In2AsP(110) with a Pt3Sn overlayer by ML-r2SCAN => areal energy density of the interface 0.16 J m⁻²
Cu(100) deposited on LaCuOS(001) by ML-r²SCAN+rVV10 with HSE06 band edges (remark: this method failed a lab check) => n-SBH 1.90 eV
monolayer WSi2N4 on In(001) by ML-r²SCAN+rVV10 => ideal work of separation (unrelaxed) 0.31 J m⁻²
a-Ca30Mg18Si52 (at.%) by ML-r2SCAN (remark: a learned potential made the glass) => formation energy -0.23 eV per atom
rhombohedral Zr7WCu6 in R-3 by ML-r2SCAN => shear elastic modulus 37.1 GPa
O in hcp Co at 850 K by ML-r2SCAN => free energy change per solute atom on segregation from the bulk to grain boundaries -0.85 eV
Zr79Ti15B6 amorphous alloy (at.%) by ML-r2SCAN (remark: a learned potential made the glass; the modulus is about 15% above a fully relaxed glass's) => elastic modulus (E) 69 GPa
monoclinic Y3ZrN2 in Pm by ML-r2SCAN => room-temperature resistivity 60 μΩ-cm